ML-r2SCAN+rVV10 predicts that Ir(001) on top of TiC(001) (remark: this method failed a lab check) has a work of separation of 4.06 J/m².